Compound & Functional & Conduction offset (film less substrate) [eV] \\
\hline
film of Fddd RuAl2(001) on Pm-3m Sr3BiN(110) & ML-r²SCAN+rVV10 with HSE06 band edges & 0.14 \\
film of I4122 CdAs2(100) on I4/mmm SrO2(001) & ML-r²SCAN+rVV10 with HSE06 band edges & -1.96 \\
C2/c Al2Ge2O7(100) on P6322 BaAl2O4(0001) & ML-r²SCAN+rVV10 with HSE06 band edges & -0.40 \\
F-43m CdS(111)A on R3m InSe(0001) & ML-r²SCAN+rVV10 with HSE06 band edges & 1.15 \\
film of R-3c Fe2O3(10-11) on Pm-3m SrZrO3(100) & ML-r²SCAN+rVV10 with HSE06 band edges & -1.15 \\
film of P4mm BaTiO3(100) on R3c ZnSnO3(11-20) & ML-r²SCAN+rVV10 with HSE06 band edges & 0.79 \\
film of Fm-3m PbSe(100) on Pnma CaMnO3(010) & ML-r²SCAN+rVV10 with HSE06 band edges & 0.39 \\
Pm-3m KZnF3(110) on P63mc ZnO(11-20) & ML-r²SCAN+rVV10 with HSE06 band edges & 2.21 \\